| formula | theory | remark | result |
|---|---|---|---|
| amorphous Pb0.72Nb0.22Si0.06O1.39 | ML-r2SCAN+rVV10 | a learned potential made the glass | density 7.24 g/cm³ |
| amorphous TiZrOxNy (Ti:Zr = 56:44, O:N = 69:31) | ML-r2SCAN+rVV10 | a learned potential made the glass | Young's modulus 152 GPa |